ML estimates for possibly hypothetical materials (not first-principles results)

Ru2Si deposited on BP (110) by ML-r2SCAN with HSE06 band edges (remark: this method failed a lab check) → Schottky barrier Φn 1.34 eV
Ga2Sm5Te2 (P-1, no. 2) by ML-r2SCAN+rVV10 → intraband plasma frequency 1.67 eV
In0.25Al0.75P/GaAs0.125P0.875 heterostructure on a (001) GaAs substrate by ML-HSE06 + SOC (remark: this method failed a lab check) → conduction band step from In0.25Al0.75P to GaAs0.125P0.875 0.15 eV
WRe2Ga3Si3 (Pmmn) by ML-r2SCAN → intraband plasma frequency 2.63 eV
Ti3Pd/amorphous SiO2 stack by ML-r2SCAN (remark: a learned potential made the glass; this method failed a lab check) → effective work function (EWF) 3.88 eV
cubic ZnSe (110)/orthorhombic CsPbBr3 (010) interface, lattice match 2 by ML-r2SCAN+rVV10 (remark: this method failed a lab check) → work per unit area to separate the interface into two free surfaces 0.39 J m⁻²
GaIr2Co5 (Cmmm, no. 65), (100) surface plane by ML-r2SCAN → electron work function 4.79 eV
Hf2La2O5Se2 (I4/mmm, no. 139) by ML-r2SCAN → ion-clamped dielectric constant (r²SCAN) 5.21